ML estimates for known or invented materials (not first-principles results):

compound; symmetry; system; method; result
rhombohedral Mg₃Sc₂Ga₃; R3̄m; (101̄1) facet; ML-DFT (r2SCAN); work function 3.64 eV
orthorhombic BaZn₇Rh₃Au₂; Pmma; -; ML-DFT (r2SCAN); shear modulus 33.6 GPa
cubic Pd₂MgGa; Fm3̄m; -; ML-DFT (r2SCAN); formation energy -0.73 eV/atom
tetragonal SiO₂ (silicon(IV) oxide); P4̄m2; (112) facet; ML-DFT (r2SCAN); surface energy 1.64 J/m2